# Machine-learning estimates for real and hypothetical materials

We ran ML-r2SCAN+rVV10 on SrMg2N2(10-11) (P-3m1) with a SrMg2Bi2(10-11) (P-3m1) overlayer and found that its interfacial dipole is 1.16 eV. We ran ML-r2SCAN+rVV10 on P-43m Cu3TaTe4(110) on P-43m Cu3VSe4(110) and found that its interfacial dipole is -0.11 eV. We ran ML-r2SCAN+rVV10 on InGaSb2(100) (P-4m2) [zincblende (110)] with a Bi2S3(100) (Pnma) overlayer and found that its interfacial dipole is -0.22 eV. When BiPO4(0001) (P3_121) with a Ba2ZnAs2(110) (Ibam) overlayer is calculated with ML-r2SCAN+rVV10, the interfacial dipole is -2.69 eV. We ran ML-r2SCAN+rVV10 on Tl2PtCl6(111) (Fm-3m) with a NiGe(101) (Pnma) overlayer and found that its interfacial dipole is -0.57 eV. When Fm-3m TaN(100) on Fm-3m Li2Te(111) is calculated with ML-r2SCAN+rVV10, the interfacial dipole is 0.63 eV. When ZnO(10-10) (P6_3mc) with an Al(111) (Fm-3m) overlayer is calculated with ML-r2SCAN+rVV10, the interfacial dipole is -0.34 eV. When HfZrO4(001) (P-1) [baddeleyite (001)] with a Ga2AsP(100) (P-4m2) [zincblende (110)] overlayer is calculated with ML-r2SCAN+rVV10, the interfacial dipole is 0.39 eV.